## Pd(111) on top of Si-terminated W5Si3(110)
ML-r²SCAN+rVV10 results
remark: this method failed a lab check
interfacial cleavage energy: 4.05 J/m2

## Al(111) on Ti-ended Ti2SC(0001) (211 MAX structure)
ML-r²SCAN+rVV10 results
remark: this method failed a lab check
interfacial cleavage energy: 3.68 J/m2

## Ru(0001) on top of LiF(001)
ML-r²SCAN+rVV10 results
remark: this method failed a lab check
interfacial cleavage energy: 0.40 J/m2

## Hf(0001) on top of Y2SiO5(001)
ML-r²SCAN+rVV10 results
remark: this method failed a lab check
interfacial cleavage energy: 1.65 J/m2

## Ce(001) on top of β-gallia-type Ga2O3(100)
ML-r²SCAN+rVV10 results
remark: this method failed a lab check
interfacial cleavage energy: 1.70 J/m2

## Bi(0001) on top of Mo5Si3(101)
ML-r²SCAN+rVV10 results
remark: this method failed a lab check
interfacial cleavage energy: 1.54 J/m2

## Ir(111) on top of Ti2N(110)
ML-r²SCAN+rVV10 results
remark: this method failed a lab check
interfacial cleavage energy: 4.62 J/m2

## Co(0001) on top of Al-terminated Nb2AlC(0001)
ML-r²SCAN+rVV10 results
remark: this method failed a lab check
interfacial cleavage energy: 4.08 J/m2

## Zn(0001) on top of KCl(110)
ML-r²SCAN+rVV10 results
remark: this method failed a lab check
interfacial cleavage energy: 0.34 J/m2

## Ti(0001) on top of VB(101)
ML-r²SCAN+rVV10 results
remark: this method failed a lab check
interfacial cleavage energy: 5.13 J/m2

## Bi(0001) on top of NbC(110)
ML-r²SCAN+rVV10 results
remark: this method failed a lab check
interfacial cleavage energy: 1.53 J/m2

## Sn(100) on top of TiB(210)
ML-r²SCAN+rVV10 results
remark: this method failed a lab check
interfacial cleavage energy: 2.21 J/m2